{"formula": "rhombohedral InPO4 (indium phosphate)", "sg": "R-3", "case": "(11-20) slab, from the bulk band edges", "xc": "ML-HSE06 hybrid DFT", "ionization energy [eV]": 9.6}
{"formula": "amorphous In69Ta17Hf9Cu5 oxide", "xc": "ML-r2SCAN with HSE06's shift", "remark": "a learned potential made the glass; this method failed a lab check", "predicted Tauc optical gap [eV]": 3.1}